* S$_{5}$H$_{5}$O$_{9}$ [No. 2]: ML-r²SCAN+rVV10 mean electron effective mass 9.5 m_e
* Tl$_{2}$Au$_{2}$As$_{2}$S$_{6}$ [No. 5]: ML-DFT (r2SCAN) mean electron effective mass 0.49 m_e
* CsLi$_{2}$BaH$_{5}$ [No. 119]: ML-r²SCAN+rVV10 mean electron effective mass 0.69 m_e
* monoclinic Mg3TiZnCd4Se10 [No. 5]: ML-r²SCAN+rVV10 mean electron effective mass 2.34 m_e
* CdIr(NH$_{3}$)$_{4}$(C$_{2}$O$_{4}$)$_{2}$·4H$_{2}$O [No. 71]: ML-r²SCAN+rVV10 mean electron effective mass 23.5 m_e
* Sr(ClO4)2·4H2O [P-1]: ML-r²SCAN+rVV10 mean electron effective mass 0.59 m_e
* C$_{11}$H$_{11}$N$_{3}$S$_{2}$ [No. 2]: ML-r²SCAN+rVV10 mean electron effective mass 5.0 m_e
* Li$_{2}$LaGdF$_{8}$ [No. 82]: ML-DFT (r2SCAN) mean electron effective mass 48 m_e